Q: What does ML-r²SCAN+rVV10 give for the rock salt-structured TiC(110)–Pb(111) interface (remark: this method failed a lab check)?
A: The contact angle (CA) is 0 deg.

Q: What does ML-DFT-r2SCAN give for TmHf2Al2Si2IrPd (space group P-62m)?
A: The density of states at the Fermi level with spin-orbit coupling is 0.298 per eV per atom.

Q: What does ML-DFT-r2SCAN give for Co4NiZnS8 (space group F-43m)?
A: The R at λ = 633 nm is 44.6 %.

Task: estimate the ML-DFT-r2SCAN result for V2In3Sc (space group P6/mmm).
Answer: ε″ (interband, 2 eV) 22.1

Task: estimate the ML-r²SCAN shifted to the HSE06 gap result for TlLi2Na2AsS6 (space group P2/m).
Answer: double refraction at long wavelengths 0.129

Task: estimate the ML-DFT-r2SCAN result for Zn4Y3Zr (space group P4/mmm).
Answer: lowest free-carrier plasma energy 2.78 eV

Q: What does ML-DFT-HSE06 give for MoTlCl6 (space group R-3m)?
A: The optical polarizability is 27.5 Å³ per formula unit.

Task: estimate the ML-DFT-r2SCAN result for AlZnNbRh (space group P4mm).
Answer: R at λ = 633 nm 53.3 %

Task: estimate the ML-DFT-r2SCAN result for Sr2BNbO6 (space group P21/c) (at 300 K).
Answer: cutoff frequency for 90% of the phonon heat transport 314 1/cm

Task: estimate the ML-DFT-r2SCAN result for GaZn2Ca2 (space group Immm).
Answer: R at λ = 550 nm 67.0 %

Q: What does ML-r²SCAN+rVV10 give for amorphous Ag40Zn30Sn30 oxide (remark: a learned potential made the glass)?
A: The average nearest-neighbor bond length is 2.196 Å.

Task: estimate the ML-DFT-r2SCAN result for HeBa3C6 (space group R-3m).
Answer: volume per atom 21.6 A^3/atom

Q: What does ML-DFT-r2SCAN give for Ni5GaSc6Ca3 (space group Pmc2_1)?
A: The logarithmic derivative of the magnetic moment with respect to volume is 1.57.

Task: estimate the ML-r²SCAN shifted to the HSE06 gap with spin–orbit coupling result for In3ZnTl9S10 (space group P4_2/mnm).
Answer: predicted E_onset − Eg 0.273 eV

Task: estimate the ML-DFT-HSE06 result for HfCs6O5 (space group I4mm).
Answer: predicted minimum vertical band gap in the presence of SOC 3.21 eV

Q: What does ML-DFT-r2SCAN give for SbAsSe3 (space group P1)?
A: The r2SCAN gap without SOC is 1.17 eV.